Estimates, from a fitted model

compound | ML-estimated C12 [GPa]
O$_{7}$Sc$_{2}$Ti$_{2}$: 130
Ca$_{2.96}$Mg$_{0.04}$Fe$_{1.96}$Al$_{0.04}$Si$_{3}$O$_{12}$: 90
CuGe: 76
AgAsF$_{6}$: 20
Fe0.931Al0.019O: 120
P$_{2}$S$_{6}$Sr (Pa$\bar{3}$): 21
HoPd2Si2C: 120
H$_{4}$K$_{2}$Mn$_{3}$P$_{4}$S$_{12}$: 22
Eu$_{2}$S$_{3}$: 34
ordered K$_{0.5}$Cs$_{0.5}$Br: 6.6
Ge0.85Sn0.15: 38
Ti$_{0.85}$Ni$_{0.15}$C$_{0.91}$: 130
Ca$_{2}$P: 17
Gd$_{0.2}$Er$_{0.8}$: 28
Re$_{0.4}$Tc$_{0.6}$: 250
KTlCl2: 9